Provenance: each value below was estimated by a machine-learned model emulating the named method, and none was calculated or measured. Some random noise has been added.

The ML-predicted HSE06 number for the complex binding energy (positive = bound) for neutral defects of an Au-on-Ga substitution paired with interstitial Zn in gallium(III) phosphide is about 2.70 eV.
Entry for the In-Li pair (In<sub>Ge</sub>–Li<sub>Ge</sub>) in zincblende Si<sub>0.5</sub>Ge<sub>0.5</sub> (F-43m, no. 216, ordered alloy): ML-predicted HSE06 E<sub>bind</sub> (> 0 is attractive) for neutral pair from neutral constituents = about 1.0 eV.
Density functional theory with ML-predicted r2SCAN+rVV10 puts the relaxed work of separation (cost per unit area of detaching the film, with the impurity on the more favourable face) for Au (001) in contact with Pd2Si (11-21) across an interface containing 2.8 atoms of F per square nanometre (remark: this method has passed no lab check, and failed one on pairs that react) at 1.89 J/m2.
Next is the Ti (0001)-on-ScN (001) interface carrying N at 0.40 monolayer coverage (remark: not checked against measurements), where ML-predicted r²SCAN puts the relaxed separation energy per unit area at 3.2 J/m2.
Going by ML-predicted r²SCAN, the interface segregation energy for an interface between Sr and Si (100) containing one Ni atom in an interstitial position (remark: an idealized interface) should be about -0.81 eV.
ML-predicted HSE06 predicts the binding energy for neutral pair from neutral constituents (positive if bound) for gold incorporated on the zinc sublattice paired with vanadium at an interstitial site in cubic ZnS to be about 4.03 eV.
The ML-predicted r2SCAN+rVV10 prediction for the work of adhesion (energy per area to part the interface into relaxed surfaces, leaving the impurity where the energy is lower) of a film of W (110) on Nb2O5 (111) with N at 7.9 atoms per nm² at the interface (remark: this method failed a lab check: a work of adhesion's change between two substrates) is 1.25 J/m2.
Using ML-predicted HSE06, we find that the binding energy of the complex (energy released on pairing) for neutral pair from neutral constituents for the H_Ge–Mg_Si center in zincblende Si0.5Ge0.5 (modeled as an ordered alloy) is about 2.2 eV.
ML-predicted HSE06 puts the association energy for neutral pair from neutral constituents (positive if bound) for N on O's site next to interstitial Co in Cu2O (Pn-3m) at 2.3 eV.
Here the complex binding energy (> 0 is attractive) for neutral defects for a Mg–Nb defect pair (MgGe–NbGe) in α-germanium is given by ML-predicted HSE06 as 1.9 eV.
The ML-predicted r²SCAN number for the separation energy per unit area (after relaxation, impurity kept on the side that minimizes the energy) of the interface between Bi (0001) and Pd2Si (0001) containing N at an areal density of 9.7 nm^-2 (remark: not checked against measurements) is about 0.08 J/m2.
For Sb on O's site next to interstitial W in wurtzite BeO (P63mc), ML-predicted HSE06 gives the binding energy (positive if they attract) (between neutral defects) as about 5.32 eV.
For the Pt (111)/CaF2 (111) interface with 12.4 F atoms per square nanometre (remark: not checked against measurements), the ML-predicted r²SCAN relaxed separation energy per unit area is 0.4 J/m2.
ML-predicted r²SCAN puts the best-site segregation energy (interface minus semiconductor interior) for an extra O atom between lattice sites where YRh5 meets Si (110) (remark: an idealized interface) at -0.9 eV.
With exchange and correlation described by ML-predicted r2SCAN+rVV10, the relaxed work of adhesion for Ag (111) on W2C (111) with 2.0 H atoms per square nanometre between them (remark: this method has passed no lab check, and failed one on pairs that react) is 2.2 J/m2.
Here the pairing energy (> 0 is attractive) for neutral pair from neutral constituents for a nearest-neighbor Sb_O–Mn_i pair in wurtzite ZnO (P63mc, No. 186) is given by ML-predicted HSE06 as 1.9 eV.
